Estimates from a network trained on simulations for possibly hypothetical materials (not calculations).

Q: What does ML-DFT (r2SCAN) give for V₃Ga₂FeCo₁₁Mo₃ in #156?
A: The Drude plasma frequency is 1.98 eV.

Q: What does ML-DFT (r2SCAN) give for Ca₂HfSc₆Zn₅Co₂ in #71?
A: The Drude plasma frequency is 2.22 eV.

Task: estimate the ML-DFT (r2SCAN) result for Y₃IrAl₃Sb₂ in #189.
Answer: Drude plasma frequency 2.96 eV

Task: estimate the ML-r²SCAN, from the Fermi surface result for MgLaSn₆ in #6.
Answer: mean intraband plasma frequency 4.50 eV